Estimates, from a fitted model

# ML-estimated thermal conductivity k [W/m·K]; ML-estimated mean atomic volume [Å³]; ML-estimated enthalpy of formation from the elements [eV atom⁻¹]; ML-estimated shear modulus [GPa]; ML-estimated bulk modulus [gigapascals]
Sm0.9Eu0.1YO3 2.46 14.5 -3.86 70 148
SnSiO4 19.6 11.6 -2.50 78 133
ZnAg2PdO4 2.61 12.8 -0.67 29.2 123
LiGa2CuSe4 2.96 22 -0.81 24.7 56
LaLuSe2O 1.78 22 -2.79 36.6 79
Sm6Sc4Si6O27 2.76 12.5 -3.67 67 143
C2Br6Ti 1.79 28 -0.56 6.0 11.2
Cd3Bi2(SI4)2 0.348 34 -0.55 10.1 20.7
NdRu4As12 3.22 18.1 -0.49 73 133
Ca2TiO4 (Pbam, #55) 3.35 12.2 -3.43 81 134
La3Bi5O12 1.17 16.9 -2.21 34.3 64
ScGaTeO6 9.6 11.0 -2.29 91 186
BaIn2Te2S2 0.84 32 -1.07 15.7 27.4
RbAg5Te3 0.193 27 -0.34 11.2 34.6
SnCd2 37.8 26 -0.01 16.3 45.9
In0.692Pd0.848Au0.4462Tl0.0138 31.4 17.4 -0.49 34.2 129
Fe2SiGeSn3Zn8 10.4 16.8 -0.06 43.1 83
CrPb0.59Sr0.41O4 1.61 14.6 -1.94 23.3 61
InGaSnTe4 0.65 33 -0.39 15.6 24.0
EuY2Se4 1.38 27 -2.20 28.8 61
La3AsCuS7 (P63, #173) 0.94 23 -1.71 30.2 60
CdH2 3.70 12.4 0.17 14.5 28.4
Ba2SeS 3.77 34 -2.37 24.6 43.5
SrFPb0.94Ba0.06BiS3 0.82 24 -1.48 25.2 45.2
RbTlSe2 0.61 31 -0.75 11.4 19.5
K0.2Rb0.8O1.87 (I4/mmm, #139) 0.96 20 -0.97 7.7 22.0
Zn2O 8.3 14.0 -0.97 25.4 79
NbSnSb 7.2 22 -0.32 60 112
Cd0.86Mn0.14Te (F-43m) 1.73 33 -0.50 13.2 40.3
Co0.8Ni0.2Si 5.2 11.2 -0.48 105 204
Sb2Co3 11.5 15.5 -0.12 62 130
Sr2PO3N (Cmcm, #63) 1.99 14.0 -2.72 40.8 86